## Zn₂Ge₂As₃P [No. 5]
ML-r²SCAN results
largest longitudinal d: 1 pC/N

## Sn₂SeS₃ [No. 8]
ML-r2SCAN+rVV10 and r2SCAN results
largest longitudinal d: 2 pC/N

## InSnSbO₆ [No. 102]
ML-r²SCAN results
largest longitudinal d: 0 pC/N

## ZnSc₂CrO₆ [No. 1]
ML-r2SCAN+U and HSE06 results
largest longitudinal d: 18 pC/N

## YHfAsP₂Se₁₁ [No. 43]
ML-r2SCAN+rVV10 and r2SCAN results
largest longitudinal d: 8 pC/N

## YCoTeO₆ [No. 149]
ML-r2SCAN+U results
largest longitudinal d: 2 pC/N

## Be₂Ge₂As₃P [No. 5]
ML-r²SCAN results
largest longitudinal d: 1 pC/N

## Ca₆HgGeN₆ [No. 3]
ML-r²SCAN results
largest longitudinal d: 8 pC/N

## CdHfN2 [Pna21]
ML-r²SCAN results
largest longitudinal d: 9 pC/N

## Na₃Gd(CO₃)₃ [No. 40]
ML-r2SCAN and HSE06 results
largest longitudinal d: 4 pC/N

## ZnIn2SeS3 [P1]
ML-r²SCAN results
largest longitudinal d: 6 pC/N

## FrHgGa₂S₄ [No. 82]
ML-r²SCAN results
largest longitudinal d: 8 pC/N

## NiAlCrO₄ [No. 91]
ML-r2SCAN+U and HSE06 results
largest longitudinal d: 0 pC/N

## Ac₃Al₂SbSe₃ [No. 186]
ML-r2SCAN+rVV10 and r2SCAN results
largest longitudinal d: 5 pC/N

## Mg2Ir3O8 [P63mc]
ML-r2SCAN+U results
largest longitudinal d: 4 pC/N

## TlBiP2S6 [P21]
ML-r²SCAN results
largest longitudinal d: 54 pC/N

## HgBeTe₂ [No. 122]
ML-r2SCAN+rVV10 and r2SCAN results
largest longitudinal d: 1 pC/N

## Sr₃Cr₂HfO₉ [No. 5]
ML-r2SCAN+U and HSE06 results
largest longitudinal d: 4 pC/N

## NOI2 [C2]
ML-r2SCAN+rVV10 and r2SCAN results
largest longitudinal d: 32 pC/N

## Ag₂CdSiS₂Se₂ [No. 5]
ML-r2SCAN+rVV10 and r2SCAN results
largest longitudinal d: 10 pC/N

## LaRhSbO6 [P312]
ML-PBEsol+U results
largest longitudinal d: 3 pC/N

## CdAu₂SnS₄ [No. 112]
ML-r²SCAN results
largest longitudinal d: 7 pC/N

## BaMgZnCdS₄ [No. 1]
ML-r2SCAN+rVV10 and r2SCAN results
largest longitudinal d: 11 pC/N

## Sb₃TiO₇ [No. 4]
ML-r2SCAN+U and PBEsol+U results
largest longitudinal d: 18 pC/N